ML-r²SCAN+rVV10 and r²SCAN gives Sr2S3 (I41md) an electron polaron binding energy E_p of 84 meV.
ML-r²SCAN+rVV10 gives PtAs2(100) on a cubic ZrO2(110) substrate an interface dipole of 2.1 eV.
ML-r2SCAN predicts that Bi2AlAg8 (Immm) has a N(E_F) including spin-orbit coupling of 0.30 per eV per atom.
ML-r²SCAN+rVV10 shifted to the HSE06 gap predicts that Rb2OHBr (P21/m) has a direct optical absorption coefficient α at λ = 589 nm of 0 per μm.